{"formula": "amorphous SiO2–Na2O–Al2O3 (85.1 mol% SiO2, 8 mol% Na2O, 6.9 mol% Al2O3)", "xc": "ML-r2SCAN with HSE06's shift", "remark": "a learned potential made the glass; this method failed a lab check", "predicted E_Tauc [eV]": 6.85}
{"formula": "amorphous As10Ge6Se84", "xc": "ML-r2SCAN with HSE06's shift", "remark": "a learned potential made the glass; this method failed a lab check", "predicted E_Tauc [eV]": 1.56}
{"formula": "amorphous Sb44Te36Se20 (at.%)", "xc": "ML-r2SCAN with HSE06's shift", "remark": "a learned potential made the glass; this method failed a lab check", "predicted E_Tauc [eV]": 0.75}
{"formula": "amorphous Al2O3–HfO2 (88.7 mol% Al2O3, 11.3 mol% HfO2)", "xc": "ML-r2SCAN with HSE06's shift", "remark": "a learned potential made the glass; this method failed a lab check", "predicted E_Tauc [eV]": 5.84}
{"formula": "amorphous SiO2–P2O5–K2O–TiO2 (69.9 mol% SiO2, 11.7 mol% P2O5, 11 mol% K2O, 7.4 mol% TiO2)", "xc": "ML-r2SCAN with HSE06's shift", "remark": "a learned potential made the glass; this method failed a lab check", "predicted E_Tauc [eV]": 4.76}
{"formula": "amorphous Se80Ga20", "xc": "ML-r2SCAN with HSE06's shift", "remark": "a learned potential made the glass; this method failed a lab check", "predicted E_Tauc [eV]": 1.33}
{"formula": "amorphous B2O3–SiO2–BaO (37 mol% B2O3, 38.4 mol% SiO2, 24.7 mol% BaO)", "xc": "ML-r2SCAN with HSE06's shift", "remark": "a learned potential made the glass; this method failed a lab check", "predicted E_Tauc [eV]": 6.81}
{"formula": "amorphous Ta0.45Si0.29Al0.26O1.3N0.53", "xc": "ML-r2SCAN with HSE06's shift", "remark": "a learned potential made the glass; this method failed a lab check", "predicted E_Tauc [eV]": 3.80}